Values estimated by a neural network for materials that may not exist.

compound; symmetry; method; modulus of rigidity (G) [GPa]
orthorhombic ScOsInAu intermetallic; Pmmm, No. 47; ML-DFT-r2SCAN; 57
trigonal Ti7O2 (titanium oxide); P-3m1, No. 164; ML-r²SCAN+rVV10; 79
Zr16Sc15InFe5; P4mm; ML-DFT-r2SCAN; 38.4
triclinic Ca2 Ge1 Sb3 Si4; P-1, No. 2; ML-DFT-r2SCAN; 24.2
orthorhombic Br7 Cl7 Cr2 Pb4; Pnnm, No. 58; ML-DFT-r2SCAN; 9.5
monoclinic BaCuTe2 (barium copper telluride); P21/c, No. 14; ML-DFT-r2SCAN; 13.8
Ta5IrSi2; I4/mcm; ML-DFT-r2SCAN; 121
rhombohedral Be2 Fe2 Ge1 O8 Si1; R3, No. 146; ML-r²SCAN+U; 51